Neural-network predictions (not calculations)

Calculations on amorphous Se44Ge5Te42S9 with ML-r2SCAN+rVV10 (remark: a learned potential made the glass) yield a formation energy per atom of 0.06 eV per atom.
With ML-HSE06 hybrid DFT, we obtain for Be3W2Se9 (beryllium tungsten selenide) (space group C2/c, No. 15) (remark: without LO-TO splitting) a top zone-centre optical mode of 584 cm-1.
Calculations on Fm-3m LiI(111) on Fm-3m Ir(111) with ML-r2SCAN+rVV10 (remark: this method failed a lab check) yield a work of interfacial separation of 0.91 J m-2.
With ML-r2SCAN+rVV10, we obtain for melt-quenched amorphous silicon titanium lead oxynitride (Si0.5Ti0.41Pb0.09O1.663N0.164) (remark: a learned potential made the glass) a tensile modulus of 80 GPa.
Calculations on CaZrO3/Ca0.5Pb0.5Hf0.5Ti0.5O3 on LaScO3(001) with an ML model of a dielectric-dependent hybrid with spin–orbit coupling (remark: this method failed a lab check) yield a barrier height for electrons going from CaZrO3 to Ca0.5Pb0.5Hf0.5Ti0.5O3 of -1.32 eV.
With ML-r2SCAN+rVV10 with HSE06 band edges, we obtain for I-42d ZnSnP2(101) on C2/m Ga4GeO8(20-1) a barrier height for holes going from ZnSnP2 to Ga4GeO8 of 3.74 eV.
Calculations on the InP0.25As0.75/In0.125Ga0.875As0.6875Sb0.3125 heterojunction grown on InP0.75Sb0.25(001) with ML-HSE06 with spin–orbit coupling (remark: this method failed a lab check) yield a barrier height for holes going from InAs0.75P0.25 to In0.125Ga0.875As0.6875Sb0.3125 of -0.47 eV.
With ML-DFT (PBEsol), we obtain for the (001) facet of In4SnS8 (indium tin sulfide) (space group Cm, No. 8) a surface energy σ of 0.24 J m-2.
Calculations on Y3InTe6 (yttrium indium telluride) (space group R3, No. 146) with ML-r2SCAN meta-GGA yield a direction-averaged phonon thermal conductivity of the isotopically pure crystal at 300 K from the Boltzmann transport equation with r2SCAN of 1.03 W/m·K.
With ML-r2SCAN+rVV10, we obtain for PdMoSe4 (palladium molybdenum selenide) (space group Cm, No. 8) a ΔH_f of -0.47 eV per atom.
With ML-r2SCAN meta-GGA, we obtain for MgSc2Ga2O7 (magnesium scandium gallium oxide) (space group R32, No. 155) an ε_∞ of 3.63.
With ML-r2SCAN meta-GGA, we obtain for a neutral O vacancy in Ho2Ru4O11 (space group C2/m) (O-rich) a defect formation energy of 3.36 eV.
With ML-r2SCAN+rVV10, we obtain for amorphous Al95Pb5 oxide (remark: a learned potential made the glass) a formation energy per atom of -3.16 eV per atom.
Calculations on ZnInGaTe2S2 (space group P1) with ML-HSE06 hybrid DFT yield an estimated VBM–CBM gap of 2.13 eV.
With ML-r2SCAN meta-GGA, we obtain for the Cr_Y + Y_Cr antisite pair in Y2CrO2 (yttrium chromium oxide) (space group I4/mmm, No. 139) (charge: 0) an antisite pair formation energy (nearby sites) of 4.10 eV.
Calculations on the (010) facet of LaBi2AgO4N2 (space group C222, No. 21) with ML-RPBE yield a C adsorption energy (RPBE) of 4.34 eV.
With ML-r2SCAN meta-GGA, we obtain for melt-quenched amorphous Al0.43La0.34Si0.23Ox (remark: a learned potential made the glass) an estimated band gap E_g including band-tail states of 4.32 eV.
Calculations on the neutral Ge vacancy in La2Rh4GeP3 (space group P-4m2, No. 115) (Ge-rich) with ML-r2SCAN meta-GGA yield a defect formation energy of 1.29 eV.
Calculations on the (101) facet of FeSnS3 (iron tin sulfide) (space group Pnma, No. 62) (from the bulk band edges) with ML-HSE06 hybrid DFT yield an ionization potential (IP) of 5.41 eV.
With ML-r2SCAN meta-GGA, we obtain for a Cu3Ir/HfO2 stack (remark: a learned potential made the glass) an unrelaxed interfacial separation energy per unit area of 1.52 J m-2.
Calculations on the neutral P vacancy in α-BaZn2P2 (P-rich) with ML-r2SCAN meta-GGA yield a defect formation energy of 2.72 eV.
With ML-r2SCAN+rVV10 with HSE06 band edges, we obtain for a MgAl2Se4(0001)/GdScO3(110) junction (remark: 4f levels left out) a barrier height for holes going from MgAl2Se4 to GdScO3 of 0.57 eV.
With ML-r2SCAN meta-GGA, we obtain for the (11-20) facet of YPd5Ga2 intermetallic (space group R-3, No. 148) a surface energy σ of 1.38 J m-2.
With ML-r2SCAN meta-GGA, we obtain for amorphous Co81Fe10Ni9 (remark: a learned potential made the glass) a density of 8.75 g/cm³.
With an ML model of a learned potential, we obtain for melt-quenched amorphous Ge–As–Te–Se (13 at.% Ge, 16 at.% As, 45 at.% Te and 26 at.% Se) a density of 4.90 g/cm³.
Calculations on Tl(0001) in contact with Si-terminated La2SiO5(010) with ML-r2SCAN+rVV10 with HSE06 band edges yield a barrier height Φ_Bn of 2.01 eV.
With ML-r2SCAN+rVV10, we obtain for the Ag(111)/Y2Si2O7(010) interface (remark: this method failed a lab check) a work of interfacial separation of 0.80 J m-2.
With ML-r2SCAN meta-GGA, we obtain for the (110) surface of GeSiC2 (space group P-4m2) an ionization potential (IP) of 5.54 eV.
Calculations on CaPdF6(01-12) contacted by Sr3SnO(111) with ML-r2SCAN+rVV10 with HSE06 band edges (remark: this method failed a lab check) yield a barrier height Φ_Bn of 0.89 eV.
Calculations on the Ti6Ge5(011)/Pt(100) interface with ML-r2SCAN+rVV10 (remark: this method failed a lab check) yield a work of interfacial separation of 5.07 J m-2.
With ML-r2SCAN meta-GGA, we obtain for TiSiC2 (space group P3m1) a bulk modulus B_0 of 229 GPa.
With ML-r2SCANh, we obtain for Ga12Ge3P2Se7 (space group P-1, No. 2) an ε_∞ of 9.3.